{"formula": "Ti4AlSi7", "sg": "P-42m", "xc": "ML-DFT-r2SCAN", "ΔE_f [eV per atom]": -0.55}
{"formula": "Pb(111) on BaF2(111) (fluorite structure)", "xc": "ML-r²SCAN+rVV10", "remark": "this method failed a lab check", "interface separation energy [J/m^2]": 0.29}
{"formula": "Pr2V6Zn3B6Rh3", "sg": "Pnnm", "xc": "ML-DFT-r2SCAN", "Drude plasma frequency [eV]": 1.87}
{"formula": "CaZrTeO6", "sg": "P312", "xc": "ML-DFT-r2SCAN", "shear modulus [GPa]": 49}
{"formula": "Co2PdS4", "sg": "Fd-3m", "xc": "ML-DFT-r2SCAN", "shear modulus [GPa]": 36.0}
{"formula": "Zn3Rh2F12", "sg": "P-421m", "xc": "ML-DFT-r2SCAN", "shear modulus [GPa]": 31.7}
{"formula": "KBa5Fe7O16", "sg": "I-4", "xc": "ML-r²SCAN+U", "remark": "without LO-TO splitting", "top zone-centre optical mode [cm⁻¹]": 760}
{"formula": "Ca3Ni3(AsO4)4", "sg": "P21/c", "xc": "ML-r²SCAN+U", "remark": "without LO-TO splitting", "top zone-centre optical mode [cm⁻¹]": 906}
{"formula": "Sr16V7WO32", "sg": "P-1", "case": "neutral O monovacancy, O-rich", "xc": "ML-r²SCAN+U", "formation energy E_f [eV]": 4.97}
{"formula": "MgPa4Zn7N12", "sg": "P1", "xc": "ML-DFT-HSE06", "estimated electronic band gap [eV]": 2.80}
{"formula": "ZrCo on top of amorphous HfSiO4", "xc": "ML-DFT-r2SCAN", "remark": "a learned potential made the glass", "unrelaxed work of adhesion [J/m^2]": 2.32}
{"formula": "solid solution of selenium in copper at a temperature of 400 K", "xc": "ML-DFT-r2SCAN", "intergranular segregation free energy [eV]": -0.86}